{"formula": "monoclinic Sc₂Be₃Ge₄", "sg": "P2₁/c, monoclinic", "xc": "ML-r²SCAN+rVV10", "estimated band gap [eV]": 0.00}